Machine-learning estimates, not calculations

Calculations on YPt2(110) on a TbMg(110) substrate with surrogate r²SCAN+rVV10 yield a work per unit area to separate the interface into two free surfaces of 3.12 J m⁻². Calculations on Ni2In3(0001) on a SrHg(100) substrate with surrogate r²SCAN+rVV10 yield a work per unit area to separate the interface into two free surfaces of 1.97 J m⁻². Calculations on Fm-3m Rh(100) on F-43m InSb(110) with surrogate r²SCAN+rVV10 (remark: this method failed a lab check: work of separation) yield a work per unit area to separate the interface into two free surfaces of 2.81 J m⁻². Calculations on Mo3B2(201) on a CuGaSe2(101) substrate with surrogate r²SCAN+rVV10 (remark: this method failed a lab check: work of separation) yield a work per unit area to separate the interface into two free surfaces of 2.01 J m⁻². Calculations on P6/mmm LaCu2(0001) on I-4 Ni3P(101) with surrogate r²SCAN+rVV10 yield a work per unit area to separate the interface into two free surfaces of 3.14 J m⁻². With surrogate r²SCAN+rVV10, we obtain for Al(111) on Si-ended V3Si(111) (A15 structure) (remark: this method has passed no lab check, and failed one on pairs that react) a reversible work per unit area to separate the interface into two free surfaces of 2.83 J m⁻². Calculations on Fm-3m LaMg3(100) on Fm-3m Cu(111) with surrogate r²SCAN+rVV10 yield a work per unit area to separate the interface into two free surfaces of 2.28 J m⁻². Calculations on W-terminated W2B(001) covered by TiN(001) with surrogate r²SCAN+rVV10 (remark: this method has passed no lab check, and failed one on pairs that react) yield a reversible work per unit area to separate the interface into two free surfaces of 3.25 J m⁻².